Q: What does ML-r2SCAN give for Rb8Li8Mg7PO16 (space group P1)?
A: The density is 3.22 g/cm³.

Q: What does ML-r2SCAN give for orthorhombic CaNi35Zn22Ge6 (space group Cmmm, no. 65)?
A: The magnitude of the spin polarisation P at the Fermi energy is 3.7 %.